Estimated by a model fitted to DFT

Formula  Case  Theory  Binding energy (positive if they attract) (between neutral defects) [eV]
baddeleyite-type HfO2  interstitial potassium atom neighboring an interstitial fluorine atom (K(i)–F(i))  surrogate hybrid DFT (HSE06)  4.96